A fitted model's guesses for materials that may not exist:

- Cu3O2(SeO4) (Imm2, No. 44), point defect v(O)⁰, O-rich regime: ML-r²SCAN E_f 1.04 eV
- SrZn2Ti2O7 (Imm2, No. 44): ML-r²SCAN (remark: without LO-TO splitting) highest optical phonon frequency at Γ 759 cm^-1
- monolayer MoS2 on Pd(110): ML-r2SCAN+rVV10 with HSE06 band edges (remark: this method failed a lab check) Schottky barrier Φn 0.91 eV
- Tm2PSi5 (P4/mmm): ML-r²SCAN shear modulus of elasticity 64 GPa